1. cubic CuCl(110)/orthorhombic Rb₂PtS₂(001) stack: ML-r2SCAN+rVV10 with HSE06 band edges valence offset (film less substrate) -1.74 eV
2. Fm-3m CaS(100) on P4/nmm BaHBr(001): ML-r2SCAN+rVV10 with HSE06 band edges valence offset (film less substrate) 0.47 eV
3. tetragonal CdZnTe₂(100) [zincblende (110)]/cubic pyrochlore Ca₂Ta₂O₇(110) stack: ML-r2SCAN+rVV10 with HSE06 band edges valence offset (film less substrate) 1.52 eV
4. cubic CaTe(100)/hexagonal InGaO₃(11-20) stack: ML-r2SCAN+rVV10 with HSE06 band edges valence offset (film less substrate) 2.78 eV